ML estimates (not simulated directly):

Calculations on hexagonal Mg$_2$Cu$_3$Ge in P6$_3$/mmc with ML-r2SCAN yield a colour parameter L* of 83.4. Calculations on LaMg2Ir2 in I4/mmm with ML-r2SCAN yield a colour parameter L* of 80.2. Calculations on monoclinic ordered LaGa$_{0.2}$Al$_{0.8}$Si in C2/c with ML-r2SCAN yield a colour parameter L* of 76.7. Calculations on tetragonal Y$_2$Au$_3$InGe$_4$ in P-4m2 with ML-r2SCAN yield a colour parameter L* of 80.4.